{"formula": "Mn3Ga2Si4", "sg": "Cmcm", "case": "(100) surface", "xc": "ML-r²SCAN", "vacuum work function [eV]": 4.54}
{"formula": "CdLi2Rh5", "sg": "Pbam", "case": "neutral Li-site vacancy, Li-rich conditions", "xc": "ML-r²SCAN", "defect formation energy [eV]": 1.80}
{"formula": "amorphous 43.6Al2O3·49.6HfO2·6.8Sc2O3", "xc": "ML-r²SCAN+rVV10", "remark": "a learned potential made the glass", "formation energy relative to the pure elements [eV per atom]": -3.46}
{"formula": "BaBiCs", "sg": "P-62m", "xc": "ML-r²SCAN+rVV10", "elastic shear modulus [GPa]": 9.3}
{"formula": "MgSiSr", "sg": "Pnma", "case": "native Sr interstitial", "xc": "ML-HSE", "remark": "further charges may be stable", "(+1/0) defect level above the top of the valence band [eV]": 0.38}
{"formula": "GaAs0.875P0.125/Si0.46875Ge0.40625Sn0.125 on Si0.0625Ge0.9375(001)", "xc": "ML-HSE06+SOC", "remark": "this method failed a lab check", "barrier height for electrons going from the first layer to the second layer [eV]": -0.12}
{"formula": "Al2Pd6Sr5Zr6", "sg": "I4/mmm", "xc": "ML-GGA-PBEsol", "electron-phonon resistivity at 300 K [μΩ-cm]": 70}
{"formula": "Cs4Ca2NbCrTe2O13", "sg": "P1", "xc": "ML-r²SCAN", "mh [m₀]": 15.9}